Estimates from a network trained on simulations for known or invented materials (not simulated directly)

ML-DFT (r2SCAN) run on Ti2NiPt2AgAl2 (P-4m2) finished: density of states at the Fermi level = 0.555 per eV per atom